In place of calculations or measurements, all entries below give a machine-learned model's estimate of what the named method would yield. Some random noise has been added.

This section concerns a film of Au(001) on rutile-structured GeO2(100) with an amount of Cl equivalent to 1/3 ML at the interface (remark: not checked against measurements), whose work of separation in surrogate r2SCAN is 0.11 J m-2.
Here the work of separation (relaxed separated slabs minus the joined interface, per unit area, with the impurity on its preferred side) for the Sn(100)/OsB2(210) interface after the addition of 2.5e14 O atoms per square centimetre (remark: this method has passed no lab check, and failed one on pairs that react) is given by surrogate r²SCAN+rVV10 as 1.7 J m-2.
Using surrogate r2SCAN, we find that the separation energy per unit area (after relaxation, impurity kept on the side that minimizes the energy) for the W(110)/Mo-terminated Mo2B(001) interface after the addition of Mn at 4.9 atoms per nm² (remark: not checked against measurements) is 4.8 J m-2.
The relaxed separation energy per unit area for CuAu(101)/Cu2O(111) with O at 6.5 atoms per nm² between film and substrate (remark: this method failed a lab check: a work of adhesion's change between two substrates), according to surrogate r²SCAN+rVV10, is about 1.3 J m-2.
Note that the surrogate r²SCAN+rVV10 relaxed separation energy per unit area for the Re(0001)-on-MoO2(010) interface carrying a sheet density of 9.9e14 P atoms per cm² (remark: this method has passed no lab check, and failed one on pairs that react) is about 0.55 J m-2.
The value we adopt for the surrogate r²SCAN+rVV10 relaxed adhesion energy (work per area to split the interface, minimized over which surface keeps the impurity) of an overlayer of RuAl(110) on SrHfO3(001) with 3.2 atoms/nm² of O at the buried interface (remark: this method failed a lab check: a work of adhesion's change between two substrates) is 1.23 J m-2.
Turning to a layer of Rh(111) on a substrate of MgO(110) with B at a coverage of 0.15 ML sandwiched between them (remark: this method failed a lab check: a work of adhesion's change between two substrates), the surrogate r²SCAN+rVV10 work of separation amounts to about 2.8 J m-2.
Our surrogate r²SCAN+rVV10 estimate of the relaxed interfacial work of separation for an interface holding 0.25 ML of C between Cd(0001) and tetragonal zirconia-structured HfO2(001) (remark: this method failed a lab check: a work of adhesion's change between two substrates) is 0.5 J m-2.
Within the surrogate r2SCAN approximation, the relaxed adhesion energy (work per area to split the interface, minimized over which surface keeps the impurity) for Li(110) on Ta2C(0001) with N at 3.7 atoms per nm² trapped beneath the film (remark: not checked against measurements) takes the value 2.68 J m-2.
Surrogate r2SCAN predicts the interfacial work of separation (both surfaces relaxed, impurity retained by the one that binds it more strongly) for the Ag(001)/Pd2Si(11-21) stack with Ti at a dose of 4.7e14 cm^-2 between the layers (remark: not checked against measurements) to be about 2.28 J m-2.
Within the surrogate r²SCAN+rVV10 approximation, the interfacial work of separation (both surfaces relaxed, impurity retained by the one that binds it more strongly) for the Ag(001)/rutile-structured GeO2(100) interface after the addition of H at an areal density of 9.2 nm^-2 (remark: this method failed a lab check: a work of adhesion's change between two substrates) takes the value about 0.2 J m-2.
Property: relaxed adhesion energy (work per area to split the interface, minimized over which surface keeps the impurity); system: NiAl(110) in contact with WSi2(001) across an interface containing 7.3 atoms of S per square nanometre (remark: not checked against measurements); surrogate r2SCAN value: 0.6 J m-2.
